Machine-learning estimates, not calculations

With estimated hybrid DFT (HSE06), we obtain for nitrogen on a lattice site next to silicon on a lattice site in cubic diamond (carbon) a binding energy (positive if they attract) (between neutral defects) of 1 eV.
Calculations on a substitutional fluorine impurity at the oxygen site next to a substitutional gallium impurity at the silicon site in zirconium(IV) silicate (space group I41/amd, tetragonal) with ML-predicted hybrid DFT (HSE06) yield a binding energy (positive if they attract) (between neutral defects) of 6.03 eV.
With ML-estimated hybrid DFT (HSE06), we obtain for iron in an interstitial position next to iron in an interstitial position in β-trisilicon tetranitride a binding energy (positive if they attract) (between neutral defects) of 0.82 eV.
Calculations on interstitial Li next to interstitial Ni in α-Al2O3 (space group R-3c) with surrogate hybrid DFT (HSE06) yield a binding energy (positive if they attract) (Fermi level at the valence band's top) of -1.05 eV.
With ML-estimated hybrid DFT (HSE06), we obtain for a substitutional yttrium impurity at the zirconium site next to a substitutional zinc impurity at the zirconium site in monoclinic zirconium(IV) oxide (space group P21/c, monoclinic) a binding energy (positive if they attract) (Y_Zr(0) + Zn_Zr(+1) → Y_Zr–Zn_Zr(+1)) of 1 eV.
Calculations on a substitutional antimony impurity at the hafnium site next to a substitutional silicon impurity at the zirconium site in hafnium zirconate (space group Pc, monoclinic) (ordered alloy phase) with ML-predicted hybrid DFT (HSE06) yield a binding energy (positive if they attract) (between neutral defects) of 0.31 eV.
Calculations on Nb on Mo's site next to Sb on Mo's site in 2H-MoS2 (space group P63/mmc) with estimated hybrid DFT (HSE06) yield a binding energy (positive if they attract) (Fermi level at the valence band's top) of -0.18 eV.
Calculations on In on Si's site next to interstitial N in diamond cubic Si (space group Fd-3m) with surrogate hybrid DFT (HSE06) yield a binding energy (positive if they attract) (In_Si(-1) + N_i(+1) → In_Si–N_i(0)) of 1.09 eV.